Estimated by a model fitted to DFT

* cubic MgSe2(100)/rhombohedral CuRhO2(10-14) interface: ML-r2SCAN+rVV10 work of separation 1.39 J/m²
* cubic ZrO2(110)/tetragonal LaCuOSe(102) interface: ML-r2SCAN+rVV10 work of separation 1.22 J/m²
* orthorhombic NiGe(101)/trigonal AgScSe2(0001) interface: ML-r2SCAN+rVV10 (remark: this method failed a lab check: work of separation) work of separation 1.35 J/m²
* orthorhombic ZrGe2(010)/rhombohedral KYS2(10-11) interface: ML-r2SCAN+rVV10 (remark: this method failed a lab check: work of separation) work of separation 0.8 J/m²
* α-CdP2(100)/tetragonal Ba2CaWO6(001) interface: ML-r2SCAN+rVV10 work of separation 0.71 J/m²
* Im-3m V(100) on Pnma TiB(001): ML-r2SCAN+rVV10 work of separation 6.81 J/m²
* orthorhombic SrSn(010)/orthorhombic LaRh(001) interface: ML-r2SCAN+rVV10 work of separation 1.1 J/m²
* C-type Lu2O3(110)/CsCl-type TlCl(110) interface: ML-r2SCAN+rVV10 work of separation 1.07 J/m²
* cubic TiRu(111)/C15 MgCu2(111) interface: ML-r2SCAN+rVV10 work of separation 3.6 J/m²
* tetragonal MoO2(001)/4H-CdBr2(0001) [4H polytype] interface: ML-r2SCAN+rVV10 (remark: this method failed a lab check: work of separation) work of separation 0.44 J/m²
* B2 TbMg(110)/rhombohedral PdCoO2(0001) interface: ML-r2SCAN+rVV10 work of separation 5.62 J/m²
* cubic Tl2PtCl6(111)/hexagonal MoSe2(0001) interface: ML-r2SCAN+rVV10 work of separation 0.35 J/m²
* tetragonal GeO2(100)/rhombohedral InSe(0001) interface: ML-r2SCAN+rVV10 work of separation 0.21 J/m²
* trigonal Ta2C(0001)/AuCu3-type TmIn3(110) interface: ML-r2SCAN+rVV10 work of separation 3.11 J/m²
* cubic Li2Te(110)/orthorhombic InS(010) interface: ML-r2SCAN+rVV10 work of separation 0.68 J/m²
* orthorhombic SrSn(001)/cubic TbHg(100) interface: ML-r2SCAN+rVV10 work of separation 1.66 J/m²